Rough figures, taken from calculations and perturbed at random

The Y-on-Hf substitution adjacent to an interstitial Cu atom in m-HfO2 was studied in approximate HSE06, where its neutral-state association energy equals 4.82 eV.

Carbon substituting for nitrogen paired with a zirconium atom occupying an aluminum site in wurtzite AlN in P63mc was studied in approximate HSE06, where its binding energy (positive if they attract) (C_N(-1) + Zr_Al(+1) → C_N–Zr_Al(0)) equals 1.49 eV.

The Sr_Zr-Sr_Zr complex in monoclinic ZrO2 in P21/c was studied in approximate HSE06 (remark: the host may rearrange around Sr_Zr–Sr_Zr(0); the host may rearrange around Sr_Zr(+2)), where its binding energy when E_F lies at the host's own trapped hole's level equals 0.37 eV.

Within approximate HSE06, a platinum atom occupying a silicon site paired with a zinc atom occupying a silicon site in silicon is found to have a binding energy when E_F lies at mid-gap of 1.88 eV.